Tl3SrNbO5 (space group Cm) / ML-hybrid DFT (HSE06) / predicted VBM–CBM gap 2.96 eV
amorphous Zr9S91 / ML-r²SCAN with HSE06's shift (remark: a learned potential made the glass; this method failed a lab check) / predicted Tauc gap energy E_T 2.15 eV
AgBO2 (space group Cc, No. 9), Be on the B site / an ML model of the study of a defect (r²SCAN, against HSE06's band edges) (remark: further charges may be stable) / formation energy of the defect with the Fermi level at mid-gap, under growth conditions that favour it 0.12 eV
Li3Pr(BO3)2 (space group P21/c) / ML-DFT (r2SCAN) / m_e* 1.50 m0
Rb2Mg2Te3 (rubidium magnesium telluride) (space group Pnma, No. 62) / ML-r²SCAN+rVV10 / m_e* 0.260 m0
HfH2(112)/cubic ZnS(110) stack / ML-r²SCAN+rVV10 with HSE06 band edges (remark: this method failed a lab check) / Schottky barrier height for electrons 1.20 eV
amorphous 80.2SiO2-19.8Y2O3 (mol%) / ML-DFT (r2SCAN) (remark: a learned potential made the glass) / predicted band gap including tail states 4.72 eV
amorphous 26.6Sc2O3-44.3HfO2-29.1BaO (mol%) / ML-DFT (r2SCAN) (remark: a learned potential made the glass) / DC dielectric constant 17.3
CrPdSO6 (space group Ama2) / ML-r²SCAN+U / predicted VBM–CBM gap 0.24 eV
Ba0.5Sr0.5ZrO3/SrSnO3 on KTaO3(001) / an ML model of a dielectric-dependent hybrid+SOC (remark: this method failed a lab check) / valence-band offset (first layer minus the second layer) 0.28 eV
As2KLa2NaO8 (space group P4mm, No. 99), (1 0 1) surface / ML-DFT (r2SCAN) / surface energy per unit area 0.56 J/m²
Sr2CuRhO6 (space group I4/m), neutral O vacancy, O-rich / ML-DFT (r2SCAN) / formation energy E_f 1.01 eV
Cmcm YSi(001) on C2/m MgMoO4(110) / ML-r²SCAN+rVV10 (remark: this method failed a lab check) / work of separation W_sep 0.99 J/m²
CdGa2S4 (space group I-4) / ML-DFT (r2SCAN) / bulk modulus B 42.1 GPa
YRh2/Ge(111) Schottky junction / ML-r²SCAN with HSE06 band edges (remark: this method failed a lab check) / Schottky barrier height for electrons 0.47 eV
O6PbSrTiZr (space group P-1, No. 2) / ML-hybrid DFT (HSE06) / predicted VBM–CBM gap 3.62 eV